{"compound": "LaK2IO6", "space_group": "#225", "system": "temperature: 300", "method": "ML-DFT-r2SCAN", "mean lattice thermal conductivity with one isotope of each element at 300 K by the Boltzmann equation in r2SCAN [W/(m K)]": 3.5}
{"compound": "Mo2Mn2Cl9F3", "space_group": "#2", "system": "T/K = 300", "method": "ML-r2SCAN+U", "isotopically pure lattice thermal conductivity [W/(m K)]": 1.18}
{"compound": "MoIn2Ra3O9", "space_group": "#13", "system": "T/K = 300", "method": "ML-DFT-r2SCAN", "isotopically pure lattice thermal conductivity [W/(m K)]": 2.21}
{"compound": "strontium zinc oxide (SrZnO2)", "space_group": "#152", "system": "T/K = 300", "method": "ML-DFT-r2SCAN", "isotopically pure lattice thermal conductivity [W/(m K)]": 2.39}
{"compound": "HfAg2TeSeS", "space_group": "#12", "system": "T/K = 300", "method": "ML-DFT-r2SCAN", "isotopically pure lattice thermal conductivity [W/(m K)]": 0.89}
{"compound": "strontium orthostannate (Sr2SnO4)", "space_group": "#189", "system": "T/K = 300", "method": "ML-DFT-r2SCAN", "isotopically pure lattice thermal conductivity [W/(m K)]": 3.4}
{"compound": "Au2Y3Tb3O12", "space_group": "#164", "system": "T/K = 300", "method": "ML-DFT-r2SCAN", "isotopically pure lattice thermal conductivity [W/(m K)]": 4.6}
{"compound": "PdNiO3", "space_group": "#148", "system": "T/K = 300", "method": "ML-r2SCAN+U", "isotopically pure lattice thermal conductivity [W/(m K)]": 27.0}